Approximate values from a learned model for real and hypothetical materials (not simulated directly):

Ni8Co2Bi in C2/m, Ni vacancy migration, path: the easiest by ML-r²SCAN on a learned potential's paths -> migration barrier 0.93 eV
CrSi31O64 in C2, O vacancy migration, ion charge: -2, path: the easiest by ML-r²SCAN+rVV10 on a learned potential's paths -> migration barrier 1.32 eV
CaO in P4/nmm, O vacancy migration, ion charge: -2, path: the easiest by ML-r²SCAN+rVV10 on a learned potential's paths -> migration barrier 1.25 eV
Ra2BiAlO5 in P63/mmc, O vacancy migration, ion charge: -2, path: the easiest by ML-HSE06 on a learned potential's paths -> migration barrier 0.56 eV
ordered Na1.5Li0.5TiSe3 in C2/m, Na vacancy migration, ion charge: 2, path: the easiest by ML-HSE06 on a learned potential's paths -> migration barrier 0.54 eV
V5F in Cmmm, vanadium vacancy migration, path: the easiest by ML-r²SCAN on a learned potential's paths -> migration barrier 0.81 eV
BaGeO3 in P212121, Ba vacancy migration, ion charge: 2, path: the easiest by ML-HSE06 on a learned potential's paths -> migration barrier 0.89 eV
LiP3O8 in C2/c, Li vacancy migration, ion charge: 1, path: the easiest by ML-r²SCAN on a learned potential's paths -> migration barrier 1.10 eV
Sb2S3 in Pnma, S migration by the vacancy mechanism, charge: -2, path: the easiest by ML-r²SCAN+rVV10 on a learned potential's paths -> migration barrier 0.64 eV
CaVSO6 in R3, Ca vacancy migration, ion charge: 3, path: the easiest by ML-r²SCAN on a learned potential's paths -> migration barrier 1.58 eV
Mn3Ir2Rh7 in P21, Mn vacancy migration, path: the easiest by ML-r²SCAN on a learned potential's paths -> migration barrier 1.61 eV
ordered Mg0.25Hg0.75Te in P-43m, Te interstitial migration, path: the easiest by ML-r²SCAN+rVV10 on a learned potential's paths -> migration barrier 0.14 eV
AgZnGaSe3 in Cm, Ag vacancy migration, ion charge: 1, path: the easiest by ML-r²SCAN+rVV10 on a learned potential's paths -> migration barrier 0.60 eV
SiSV2O6 in Cmmm, Si vacancy migration, path: the easiest by ML-r²SCAN on a learned potential's paths -> migration barrier 2.25 eV
BiTi8O7 in Cmmm, O interstitial migration, path: the easiest by ML-r²SCAN on a learned potential's paths -> migration barrier 1.30 eV
Zn2ScNbS6 in C2/m, Zn migration by the vacancy mechanism, charge: 2, path: the easiest by ML-HSE06 on a learned potential's paths -> migration barrier 0.88 eV